Estimates for ideal, clean interfaces

With estimated r2SCAN+rVV10, we obtain for P-6m2 MoC(10-10) on P21/c La2Si2O7(001) (remark: this method failed a lab check: work of separation) a work of separation per unit area of 1.2 J/m^2.
Calculations on a Mo3B2(201) (P4/mbm)/BaAg5(10-10) (P6/mmm) stack with estimated r2SCAN+rVV10 yield a work of separation per unit area of 2.4 J/m^2.
Calculations on a Ru7B3(0001) (P63mc)/BN(0001) (P63/mmc) stack with estimated r2SCAN+rVV10 (remark: this method failed a lab check: work of separation) yield a work of separation per unit area of 1.1 J/m^2.
With estimated r2SCAN+rVV10, we obtain for Pd(111) on TiB(101) (FeB structure) (remark: this method has passed no lab check, and failed one on pairs that react) an interface separation energy of 4.1 J/m^2.
Calculations on Sn(100) on B-terminated NbB2(0001) (aluminium diboride structure) with estimated r2SCAN+rVV10 (remark: this method has passed no lab check, and failed one on pairs that react) yield an interface separation energy of 1.6 J/m^2.
With estimated r2SCAN+rVV10, we obtain for a Zr(10-11) (P63/mmc)/LiO(10-12) (P63/mmc) stack (remark: this method failed a lab check: work of separation) a work of separation per unit area of 8.9 J/m^2.
Calculations on Pnma Pt2Ge3(100) on I41/amd LuPO4(100) with estimated r2SCAN+rVV10 (remark: this method failed a lab check: work of separation) yield a work of separation per unit area of 0.8 J/m^2.
With estimated r2SCAN+rVV10, we obtain for a HfSi2(021) (Cmcm)/ScTe(10-11) (P63/mmc) stack a work of separation per unit area of 1.8 J/m^2.
With estimated r2SCAN+rVV10, we obtain for a TaP(101) (I41md)/TaB(010) (Cmcm) stack a work of separation per unit area of 4.4 J/m^2.
Calculations on Fm-3m Ni(100) on Pnnm Zr2Se(110) with estimated r2SCAN+rVV10 yield a work of separation per unit area of 4 J/m^2.
Calculations on Sr(111) on HfO2(001) (baddeleyite structure) with estimated r2SCAN+rVV10 (remark: this method failed a lab check: a work of adhesion's change between two substrates) yield an interface separation energy of 1.5 J/m^2.
With estimated r2SCAN+rVV10, we obtain for a LiPb(01-12) (R-3m)/Pb3O4(100) (Pbam) stack (remark: this method failed a lab check: work of separation) a work of separation per unit area of 1.6 J/m^2.
Calculations on a GaN(100) (F-43m)/SnS2(0001) (P-3m1) stack with estimated r2SCAN+rVV10 yield a work of separation per unit area of 0.6 J/m^2.
With estimated r2SCAN+rVV10, we obtain for P3121 IrGe4(0001) on I4/mmm WSi2(110) a work of separation per unit area of 2.9 J/m^2.
With estimated r2SCAN+rVV10, we obtain for a Mo2GaC(10-10) (P63/mmc)/Ba2PbO4(110) (I4/mmm) stack (remark: this method failed a lab check: work of separation) a work of separation per unit area of 1.8 J/m^2.
Calculations on a MgAg(100) (Pm-3m)/MgF2(100) (P42/mnm) stack with estimated r2SCAN+rVV10 (remark: this method failed a lab check: work of separation) yield a work of separation per unit area of 0.5 J/m^2.